Machine-learning estimates, not calculations

Compound; Theory; Remark; Result
Bi(0001)/polar orthorhombic hafnia-type HfO2(100) interface; ML-predicted r2SCAN+rVV10; this method failed a lab check: a work of adhesion's change between two substrates; separation work 0.38 J m-2
SnNb2O6(100) [C2/c]/LaRhO3(110) [Pnma]; ML-predicted r2SCAN+rVV10; -; ideal work of separation (W_sep) 1.55 J m-2
Ni3Si(111) [Pm-3m]/SrAg5(0001) [P6/mmm]; ML-predicted r2SCAN+rVV10; -; ideal work of separation (W_sep) 2.58 J m-2
P63/mmc Hf(10-10) on F-43m CdS(110); ML-predicted r2SCAN+rVV10; this method failed a lab check: work of separation; ideal work of separation (W_sep) 2.44 J m-2
Fm-3m Na2O(111) on R-3m RbDyO2(10-11); ML-predicted r2SCAN+rVV10; -; ideal work of separation (W_sep) 0.51 J m-2
Cmmm Nb5B6(010) on Fd-3m TiW(100) [bcc (100)]; ML-predicted r2SCAN+rVV10; -; ideal work of separation (W_sep) 6.44 J m-2
Fd-3m LiZn(100) on P213 RhSi(100); ML-predicted r2SCAN+rVV10; -; ideal work of separation (W_sep) 2.24 J m-2
CaAg(010) [Cmcm]/LaBr3(10-10) [P63/m]; ML-predicted r2SCAN+rVV10; this method failed a lab check: work of separation; ideal work of separation (W_sep) 0.59 J m-2
Mg2GeO4(110) [Fd-3m]/Ba2BiSbO6(11-20) [R-3]; ML-predicted r2SCAN+rVV10; -; ideal work of separation (W_sep) 1.56 J m-2
P-4m2 Ga2AsP(100) [zincblende (110)] on F-43m InSb(100); ML-predicted r2SCAN+rVV10; -; ideal work of separation (W_sep) 0.65 J m-2
Ti5Si3(0001) [P63/mcm]/Bi2Ru2O7(111) [Fd-3m]; ML-predicted r2SCAN+rVV10; -; ideal work of separation (W_sep) 4.51 J m-2
Fm-3m Ir(100) on I41/a BaMoO4(101); ML-predicted r2SCAN+rVV10; this method failed a lab check: work of separation; ideal work of separation (W_sep) 0.85 J m-2